All results below come from a machine-learned surrogate that estimates what the named method would give; none is a calculation or measurement. Some random noise has been added.

Result for the Ni(111)/KTaO₃(110) interface after the addition of 12.3 atoms/nm² of O (remark: this method failed a lab check: a work of adhesion's change between two substrates), ML-estimated r2SCAN+rVV10 level, work of separation: about 0.7 J m⁻².
Here the relaxed film-substrate work of separation for a film of NiAl(110) on ε-TaN-structured TaN(112̄0) with 0.56 ML of Zr at the interface (remark: this method has passed no lab check, and failed one on pairs that react) is given by ML-estimated r2SCAN+rVV10 as 3.8 J m⁻².
The ML-estimated r²SCAN value of the relaxed interfacial work of separation for Zn(0001) in contact with AlF₃(112̄0) across an interface containing Cl at 5.1 atoms per nm² (remark: not checked against measurements) is 0.5 J m⁻².
In this work, the film-substrate work of separation (including relaxation, with the impurity remaining on the surface where it is more stable) for the interface between Ru(0001) and C-terminated WC(0001) containing C at an areal density of 9.6 nm^-2 (remark: not checked against measurements) at the ML-estimated r²SCAN level is 2.9 J m⁻².
If ML-estimated r²SCAN is used for RuAl(110)/TiC(001) with 0.17 ML of H between film and substrate (remark: not checked against measurements), the resulting relaxed work of separation (cost per unit area of detaching the film, with the impurity on the more favourable face) is about 2.5 J m⁻².
Turning to Cr(110) deposited over N at a dose of 2.8e14 cm^-2 on PbWO₄(101) (remark: not checked against measurements), the ML-estimated r²SCAN work of separation after relaxation amounts to about 0.6 J m⁻².
The work of separation that ML-estimated r2SCAN+rVV10 assigns to TiN(001) on NiSi₂(110) with N at an areal density of 11.0 nm^-2 where the two meet (remark: this method has passed no lab check, and failed one on pairs that react) is 0.50 J m⁻².
Using ML-estimated r2SCAN+rVV10, we find that the interfacial work of separation for the Sn(100)/corundum-structured Al₂O₃(0001) junction incorporating a sheet density of 1.4e15 F atoms per cm² (remark: this method failed a lab check: a work of adhesion's change between two substrates) is about 1.6 J m⁻².
Next is Au(001) deposited over 2.9 atoms/nm² of N on MgGa₂O₄(001) (remark: this method failed a lab check: a work of adhesion's change between two substrates), where ML-estimated r2SCAN+rVV10 puts the relaxed work of adhesion at 0.6 J m⁻².
